RT ML-estimated highest phonon frequency of Ta3NiF17: 725 cm-1
RT ML-estimated highest phonon frequency of K2LiAlRuO5: 915 cm-1